Estimates, from a fitted model

-- ML-estimated melting point of Ca2DyFe2O8Sb is 1987 K
-- ML-estimated melting point of Zr0.87Cd0.13O2 is 2074 K